Estimates for ideal, clean interfaces

formula, theory, remark, work of separation [J/m²]
CsCl-type SmRh (111)/hexagonal TaSi2 (0001), ML-r2SCAN+rVV10, -, 3.94
tetragonal Mo2B (101)/trigonal Te (10-10), ML-r2SCAN+rVV10, this method failed a lab check: work of separation, 2.85
hexagonal LaCu2 (10-11)/C40 TaGe2 (10-11), ML-r2SCAN+rVV10, -, 2.42
trigonal SiTe2 (0001)/rhombohedral ZnSnF6 (01-12), ML-r2SCAN+rVV10, this method failed a lab check: work of separation, 0.19
CuAu(101) on LiTaO3(11−20) (lithium niobate structure), ML-r2SCAN+rVV10, this method failed a lab check: a work of adhesion's change between two substrates, 1.12
Pnma SrNbO3(010) on P4/nmm HfSiS(001), ML-r2SCAN+rVV10, -, 1.2
β-WP2 (021)/CsCl-type HoHg (100), ML-r2SCAN+rVV10, -, 3.46
orthorhombic Pt3Ge2 (101)/FeB-type ZrGe (001), ML-r2SCAN+rVV10, -, 2.33
orthorhombic NiFe2O4 (100) [spinel (110)]/perovskite GdScO3 (001), ML-r2SCAN+rVV10, -, 3.11
trigonal SrGeTeO6 (11-20)/rhombohedral LiRhO2 (0001), ML-r2SCAN+rVV10, -, 1.39
fcc Au (110)/orthorhombic FeAl3Si2 (110), ML-r2SCAN+rVV10, -, 2.71
Pt3Sn (111) deposited on diamond-structured C (111), ML-r2SCAN+rVV10, this method failed its lab check, 1.41